These calculated values have been blurred a little, so none is exact.

Approximate DFT-HSE06 predicts the transition level above valence band (0/-1) for a pair made of O incorporated on the Se sublattice and Re incorporated on the W sublattice in 2H-Se<sub>2</sub>W (P6<sub>3</sub>/mmc) to be about 1.5 eV.
We report the approximate DFT-r2SCAN transition level above valence band (0/-1) for a pair made of a substitutional Au dopant and a substitutional S dopant in diamond cubic Si as about 0.79 eV.
The short answer is that the approximate DFT-r2SCAN transition level above valence band (+1/0) for a pair made of Be incorporated on the Al sublattice and Li incorporated on the Al sublattice in wurtzite AlN is -0.85 eV.
Method: approximate DFT-HSE06; property: transition level above valence band (+2/+1); structure: a pair made of F incorporated on the O sublattice and Hf incorporated on the Al sublattice in rhombohedral AlLaO<sub>3</sub> (R-3c); value: 4.9 eV.
The predicted transition level above valence band (0/-1) for a pair made of Be incorporated on the Al sublattice and Zr incorporated on the Al sublattice in 2H-AlN, using approximate PBE0, is about 5.1 eV.
We report the approximate PBE0 transition level above valence band (0/-1) for a pair made of Mg incorporated on the Hf sublattice and Sc incorporated on the Hf sublattice in m-HfO<sub>2</sub> as about 1.71 eV.
Density functional theory with approximate DFT-HSE06 puts the transition level above valence band (+2/0) for a pair made of Be incorporated on the Ga sublattice and the N vacancy in wurtzite GaN at 0.6 eV.
For S on O's site next to a vacancy of O in monoclinic HfO2 (P21/c) (remark: a level of S_O–v_O may be missing), the transition level above valence band (0/-2) expected from approximate PBE0 is about 5.73 eV.
